Machine-learning estimates, not calculations

ML-estimated r2SCAN+rVV10 run on film of oP₁₀-CrB₄(001) on cubic Na₂S(111) (remark: this method failed a lab check: work of separation) finished: W_sep = 0.66 J/m²
ML-estimated r2SCAN+rVV10 run on Imm2 Cu2GeTe3(010) on P63/mmc Re(0001) finished: W_sep = 2.21 J/m²
ML-estimated r2SCAN+rVV10 run on Li(110) on VSi2(0001) (C40 structure) (remark: this method has passed no lab check, and failed one on pairs that react) finished: W_sep = 1.8 J/m²
ML-estimated r2SCAN+rVV10 run on film of tetragonal MoSi₂(001) on monoclinic HgCdO₂(111̄) (remark: this method failed a lab check: work of separation) finished: W_sep = 2.28 J/m²
ML-estimated r2SCAN+rVV10 run on Ca(001) in contact with baryte-type BaSO₄(100) (remark: this method failed a lab check: a work of adhesion's change between two substrates) finished: W_sep = 0.97 J/m²
ML-estimated r2SCAN+rVV10 run on film of hexagonal LiPd(101̄0) on cubic perovskite RbCaF₃(100) (remark: this method failed a lab check: work of separation) finished: W_sep = 0.81 J/m²
ML-estimated r2SCAN+rVV10 run on film of hexagonal Na₃Sb(0001) on rhombohedral La₄Ti₃O₁₂(011̄2) finished: W_sep = 1.34 J/m²
ML-estimated r2SCAN+rVV10 run on film of tetragonal Zr₃GeO₈(001) on cubic BN(100) finished: W_sep = 4.39 J/m²
ML-estimated r2SCAN+rVV10 run on film of cubic YB₆(110) on orthorhombic FeSe₂(010) (remark: this method failed a lab check: work of separation) finished: W_sep = 1.46 J/m²
ML-estimated r2SCAN+rVV10 run on film of C49 ZrSi₂(001) on rhombohedral RbPrSe₂(0001) (remark: this method failed a lab check: work of separation) finished: W_sep = 0.37 J/m²
ML-estimated r2SCAN+rVV10 run on Pb(001) on V2C(111) (ζ-Fe2N structure) (remark: this method has passed no lab check, and failed one on pairs that react) finished: W_sep = 1.97 J/m²
ML-estimated r2SCAN+rVV10 run on film of hexagonal YSi₂(101̄1) on tetragonal PbTiO₃(100) (remark: this method failed a lab check: work of separation) finished: W_sep = 1.38 J/m²
ML-estimated r2SCAN+rVV10 run on film of tetragonal YSi₂(001) on NaCl-type GdSb(100) finished: W_sep = 1.39 J/m²
ML-estimated r2SCAN+rVV10 run on film of cubic Ir₃Ge₇(100) on cubic NbN(100) finished: W_sep = 1.83 J/m²
ML-estimated r2SCAN+rVV10 run on film of pyrite CuS₂(100) on cubic SrSe(100) (remark: this method failed a lab check: work of separation) finished: W_sep = 0.4 J/m²
ML-estimated r2SCAN+rVV10 run on film of tetragonal Nb₃Si(100) on B2 SmRh(110) finished: W_sep = 3.14 J/m²